Estimates for ideal, clean interfaces

compound & functional & remark & result \\
\hline
V(110) in contact with B-ended W₂B(001) (CuAl2 type) & ML-estimated r2SCAN+rVV10 & this method has passed no lab check, and failed one on pairs that react & work of separation (WoS) 5.73 J m⁻² \\
NiAl(110) in contact with V-ended V₂AlC(0001) (211 MAX type) & ML-estimated r2SCAN+rVV10 & this method has passed no lab check, and failed one on pairs that react & work of separation (WoS) 4.42 J m⁻² \\
Gd₂O₃(110) covered by cubic ZnS(110) & ML-estimated r2SCAN+rVV10 & - & work of interfacial separation 1.12 J m⁻² \\
Sm₂O₂S(01-11) covered by CaP(10-10) & ML-estimated r2SCAN+rVV10 & - & work of interfacial separation 0.96 J m⁻² \\